These notes report only estimates from a machine-learned model of what the named methods would give, not calculations or measurements. Some random noise has been added.

Applied to As on the O site paired with Ti on the Zr site (As$_\text{O}$–Ti$_\text{Zr}$) in monoclinic ZrO$_2$ (P2$_1$/c), surrogate DFT-HSE06 gives the association energy (energy cost of separating the pair) for neutral pair from neutral constituents as about -0.21 eV.
Result for magnesium substituting for W with one iron atom adsorbed on the sheet as its nearest neighbour in tungsten diselenide monolayer, surrogate DFT-HSE06 level, binding energy (neutral pair relative to its separate neutral parts, positive if bound): 2.6 eV.
If surrogate DFT-HSE06 is used for Zn on Al's site next to interstitial Cl in rhombohedral LaAlO3 (R-3c), the resulting E$_{bind}$ for neutral pair from neutral constituents (positive = bound) is about 0.8 eV.
In the surrogate DFT-HSE06 description of Ge on Sn's site next to interstitial W in rutile SnO2 (P42/mnm), the binding energy for neutral pair from neutral constituents (isolated defects minus complex) is 1.80 eV.
The value we adopt for the surrogate DFT-HSE06 binding energy of the complex for neutral defects (> 0 is attractive) of Bi on O's site next to P on O's site in monoclinic ZrO2 (P21/c) is 1.56 eV.
With surrogate DFT-HSE06, the E_b (neutral pair from neutral constituents, positive means attraction) for a pair made of an aluminum vacancy and palladium incorporated on the aluminum sublattice in 2H-AlN is 1.43 eV.
System: a complex of the C_S substitutional defect and the Br_S substitutional defect at nearest-neighbour separation in molybdenum disulfide monolayer; functional: surrogate DFT-HSE06; binding energy (drop in energy from two distant neutral defects to one neutral pair): 1.7 eV.
This section concerns the O_i-H_O complex in HZO (HfZrO4) (Pc, no. 7, ordered alloy structure), whose binding energy (> 0 is attractive) for neutral pair from neutral constituents in surrogate DFT-HSE06 is 3.7 eV.
For Au on Si's site next to Br on N's site in beta-Si3N4 (P63/m), surrogate DFT-HSE06 gives the E_b (energy released on pairing) for neutral pair from neutral constituents as about 7.6 eV.
The surrogate DFT-HSE06 data give the complex binding energy for neutral defects (positive = bound) for a calcium substitutional on zinc adjacent to interstitial zinc in zinc blende ZnS as 0.4 eV.
